About these data: all values are estimated by a machine-learned model of the named method and are neither calculated nor measured. Some random noise has been added.

Estimated HSE Eb (neutral defects, positive if bound) for ruthenium on the silicon site neighboring vanadium in an interstitial position in zinc-blende Si0.5Ge0.5 (No. 216, modeled as an ordered alloy): about 2.10 eV.
With the estimated HSE functional, the binding energy (positive if they attract) (between neutral defects) for the Co–Cr complex (Co_{i}–Cr_{i}) in zincblende SiGe (F-43m, cubic, ordered alloy structure) works out to 0.64 eV.
In estimated HSE, the pairing energy (positive if bound) for neutral pair from neutral constituents associated with a defect pair of the Mn interstitial and the S interstitial in Si is 1.0 eV.
For a system consisting of a monovacancy with four Ga substituted in its first shell in germanium (Ge) with the Zr interstitial attached, the estimated HSE capture energy (drop in energy on adding one neutral interstitial to the neutral cluster) is 2.10 eV.
For the trapping energy (energy released when the neutral cluster binds one more neutral interstitial) for one Pt atom in an interstitial position attached to the dopant-decorated vacancy BV in diamond-cubic Ge (Fd-3m), the estimated HSE value is 4.64 eV.
[estimated HSE] The incremental interstitial binding energy for a cluster of two B substituted next to a vacancy in Ge after capturing interstitial vanadium (remark: all defects neutral) is 4.2 eV.
The estimated HSE result for the interstitial-to-cluster binding energy of the defect in Si made by adding an interstitial Nb atom to a vacancy with one Be on neighbouring lattice sites (remark: all defects neutral) is 2.5 eV.
For Co on Si's site next to Li on Si's site in zinc-blende SiGe (F-43m, an ordered alloy), the complex binding energy (positive if bound) for neutral pair from neutral constituents at the estimated HSE level of theory is 0.5 eV.
The estimated HSE binding energy of the complex for neutral defects (positive if bound) for substitutional B next to substitutional Na in Ge is about 0.8 eV.
The table lists the estimated HSE binding energy (energy cost of separating the pair) for neutral pair from neutral constituents for Ga on Ge's site next to Na on Ge's site in zinc-blende SiGe (F-43m, an ordered alloy) as about 0.42 eV.
For the interstitial detachment energy (cost of moving the added interstitial far from the cluster, all species neutral) of an extra O atom between lattice sites trapped by a dopant-vacancy complex of composition S3V in diamond cubic Si, estimated HSE yields 0.8 eV.
Our estimated HSE estimate of the binding energy (positive if they attract) (between neutral defects) for a Zn–Sc defect pair (Zn_Ge–Sc_Ge) in zinc-blende Si0.5Ge0.5 (F-43m, chemically ordered alloy) is about 0.5 eV.
The total binding energy (energy released on assembling the neutral cluster from isolated neutral defects) that estimated HSE assigns to a dopant-vacancy complex of composition Al2SV in Ge is about 3.5 eV.
The predicted complex binding energy for neutral defects (> 0 is attractive) for the S-Na pair (S_Ge–Na_i) in zinc-blende SiGe (F-43m, an ordered alloy), using estimated HSE, is 0.5 eV.
Turning to the vacancy-dopant cluster N3V in diamond-cubic Ge (Fd3̄m) with one Pt atom in an interstitial position attached, the estimated HSE sequential binding energy (energy with which the preformed neutral cluster holds one further neutral interstitial) amounts to 1.4 eV.
What does estimated HSE give for the capture energy (drop in energy on adding one neutral interstitial to the neutral cluster) of the defect in Si-I made by adding the H interstitial to a single Ge4V defect? about 2.09 eV.
For a H–Ag defect pair (Hᵢ–Ag_Ge) in zinc-blende Si₀.₅Ge₀.₅ (ordered alloy phase), we find the estimated HSE binding energy of the complex (neutral pair from neutral constituents, energy cost of separating the pair) to be about 1.56 eV.
